Machine-learning estimates, not calculations

[surrogate DFT-r2SCAN] rutile titania (P4_2/mnm, No. 136), Mo hopping between interstitial positions, charge state +6: migration barrier = 1.24 eV
[surrogate DFT-HSE06] rhombohedral lanthanum aluminum oxide (R-3c, No. 167), Cr hopping between interstitial positions, charge state +4: migration barrier = 2.07 eV